# Surrogate-model predictions (not first-principles results)

We ran ML-r²SCAN on HfTi2Sn3Sc2O9N2 (P21) and found that its heat of formation is -2.6 eV per atom.
We ran ML-r2SCAN+rVV10 on Cs2Cu2ZrS4 (C222) and found that its heat of formation is -1.3 eV per atom.
When Ca3YCoHf6Ti5O28 (P1) is calculated with ML-r2SCAN+rVV10, the heat of formation is -3.5 eV per atom.
We ran ML-r²SCAN on the titanium rhodium osmium antimonide Ti3Rh2Os2Sb2 (R-3m) and found that its heat of formation is -0.6 eV per atom.